# ML estimates (not calculations)

Lu$_{3}$Si$_{5}$/H-terminated diamond (111) contact by ML-r2SCAN with HSE06 band edges (remark: this method failed a lab check) -> electron barrier 4.6 eV
Pt5Y2 [C2/c] by ML-DFT-r2SCAN -> resistivity at 300 K 50 μΩ cm
crystalline Mo3VN4 on amorphous ZrO2 by ML-DFT-r2SCAN (remark: a learned potential made the glass) -> unrelaxed work of separation 2.1 J/m²
Be4Se3S [P-43m], S on Be's site by ML-r2SCAN with HSE06 band edges (remark: further charges may be stable) -> transition level above valence band (+1/0) 0.8 eV